Crystal & Space group & Method & Result \\
\hline
NaBaNb2O6F & Immm, No. 71 & ML-DFT-r2SCAN & electronic permittivity 4.08 \\
BaGeS2 & Pmc21 & ML-DFT-HSE06 & electronic permittivity 6.83 \\
C10H13NaO9 & P-1 & ML-DFT-r2SCAN & electronic permittivity by r2SCAN 2.48 \\
BiScTeO6 & P-31c, No. 163 & ML-DFT-HSE06 & electronic permittivity 4.47 \\
Cu4SnO4 & P4_2/nmc, No. 137 & ML-DFT-HSE06 & electronic permittivity 5.21 \\
C4H20MnN2O10S2 & P-1, No. 2 & ML-r2SCAN+U and HSE06 & electronic permittivity 2.43 \\
SrZn15S16 & P2_1, No. 4 & ML-r2SCAN and r2SCAN+rVV10 & electronic permittivity 5.35 \\
K5ZnHgP3 & P-1 & ML-DFT-HSE06 & electronic permittivity 5.10 \\
Ga2AlSb3 & I-4m2, No. 119 & ML-r2SCAN and r2SCAN+rVV10 & electronic permittivity 13.1 \\
ferric arsenate & C2/m, No. 12 & ML-HSE06, on the structure from r2SCAN+U & electronic permittivity 3.91 \\
Be7Si3As3P3 & I4_1/a, No. 88 & ML-DFT-r2SCAN & electronic permittivity 10.8 \\
As3NF6 & Pbcm, No. 57 & ML-DFT-HSE06 & electronic permittivity 2.54 \\